## ordered Hf₄.₅Ti₁.₅In₂O (space group P1)
ML-HSE results
predicted band gap Eg: 0.00 eV